{"formula": "monolayer GaTe in contact with Nb2CS2", "xc": "ML-r2SCAN+rVV10", "rigid work of separation [J/m²]": 0.3}
{"formula": "monolayer WSSe (Se side down) in contact with Ag(110)", "xc": "ML-r2SCAN+rVV10", "rigid work of separation [J/m²]": 0.7}
{"formula": "monolayer MoSe2 in contact with Ir(111)", "xc": "ML-r2SCAN+rVV10", "rigid work of separation [J/m²]": 1.2}
{"formula": "monolayer WSSe (S side down) on Fe(100)", "xc": "ML-r2SCAN+rVV10", "rigid work of separation [J/m²]": 1.3}
{"formula": "monolayer PbI2 on Ni(111)", "xc": "ML-r2SCAN+rVV10", "rigid work of separation [J/m²]": 0.6}
{"formula": "monolayer HfSe2 in contact with Pt(100)", "xc": "ML-r2SCAN+rVV10", "rigid work of separation [J/m²]": 1.5}
{"formula": "monolayer MoSSe (Se side down) in contact with TiTe2", "xc": "ML-r2SCAN+rVV10", "rigid work of separation [J/m²]": 0.3}
{"formula": "monolayer Bi2Se3 on Cu(100)", "xc": "ML-r2SCAN+rVV10", "rigid work of separation [J/m²]": 1.5}